These calculated values have been blurred a little, so none is exact.

The approximate r²SCAN result for the (+/2+) defect level above the top of the valence band of N incorporated on the O sublattice next to P incorporated on the Ge sublattice (NO–PGe) in quartz-type germanium dioxide is about -0.46 eV.
Density functional theory with approximate HSE puts the (0/+) defect level above the top of the valence band for a substitutional Al dopant next to a substitutional O dopant (AlC–OC) in cubic diamond (carbon) at 1.37 eV.
Result for F incorporated on the O sublattice next to Sc incorporated on the Hf sublattice (FO–ScHf) in m-hafnium oxide, approximate HSE level, (−/0) defect level above the top of the valence band: 5.38 eV.
The (−/+) defect level above the top of the valence band that approximate PBE0 assigns to C incorporated on the O sublattice next to F incorporated on the O sublattice (CO–FO) in bixbyite indium oxide (No. 206) is about 3.0 eV.
Method: approximate HSE; property: (0/+) defect level above the top of the valence band; structure: P on Si's site next to Ti on Si's site in beta-Si3N4 (P63/m); value: 2.4 eV.
Using approximate r²SCAN, we find that the (4−/3−) defect level above the top of the valence band for an O-site vacancy next to a Zr-site vacancy (VO–VZr) in monoclinic ordered Hf0.5Zr0.5O2 (No. 7, ordered alloy) is 3.85 eV.
In the case of Al incorporated on the In sublattice (AlIn) in c-indium oxide, the (0/+) defect level above the top of the valence band from approximate r²SCAN is about 0.13 eV.
Applied to Ge incorporated on the La sublattice next to a La-site vacancy (GeLa–VLa) in A-type lanthanum oxide (remark: the host may rearrange around Ge_La–v_La(-4); Ge_La–v_La(-4) may not be converged; Ge_La–v_La can rearrange into a lower defect), approximate r²SCAN gives the (4−/2−) defect level above the top of the valence band as 3.1 eV.
Result for Ge on Si's site next to interstitial O in α-quartz SiO2 (P3221), approximate r²SCAN level, (2−/−) defect level above the top of the valence band: 4.09 eV.
Using approximate HSE, we find that the (0/+) defect level above the top of the valence band for Mn incorporated on the Ga sublattice next to O incorporated on the N sublattice (MnGa–ON) in wurtzite gallium nitride is about 0.68 eV.
Approximate HSE (0/+) defect level above the top of the valence band for F incorporated on the C sublattice next to Sc incorporated on the Si sublattice (FC–ScSi) in 4H-silicon carbide: about 1.76 eV.
The value we adopt for the approximate PBE0 (0/+) defect level above the top of the valence band of C incorporated on the B sublattice next to C incorporated on the B sublattice (CB–CB) in zinc-blende boron nitride is 4.4 eV.
With exchange and correlation described by approximate HSE, the (0/+) defect level above the top of the valence band for Ge on Si's site next to Zn on Si's site in diamond cubic Si (Fd-3m) is about 0.1 eV.
Using approximate HSE, we find that the (+/3+) defect level above the top of the valence band for P on N's site next to a vacancy of N in wurtzite GaN (P63mc) is about 0.6 eV.
The value we adopt for the approximate PBE0 (+/3+) defect level above the top of the valence band of N incorporated on the O sublattice next to Ti incorporated on the Hf sublattice (NO–TiHf) in monoclinic ordered Hf0.5Zr0.5O2 (No. 7, ordered alloy) is 2.74 eV.
In approximate PBE0, the (0/+) defect level above the top of the valence band associated with Ta incorporated on the Sn sublattice next to Zn incorporated on the Sn sublattice (TaSn–ZnSn) in rutile tin dioxide (No. 136) is about 0.76 eV.
For a N-site vacancy (VN) in wurtzite gallium nitride, the approximate r²SCAN (0/+) defect level above the top of the valence band is about 2.6 eV.
Note that the approximate PBE0 (5−/3−) defect level above the top of the valence band for B incorporated on the Be sublattice next to an O-site vacancy (BBe–VO) in wurtzite beryllium oxide (No. 186) (remark: B_Be–v_O(-3) can rearrange into a lower defect; B_Be–v_O(-5) can rearrange into a lower defect; B_Be–v_O(-5) is lower with its parts further apart; some electrons of B_Be–v_O(-5) may be the host's own; B_Be–v_O(-5) may not be converged; B_Be–v_O can rearrange into a lower defect) is 9.55 eV.
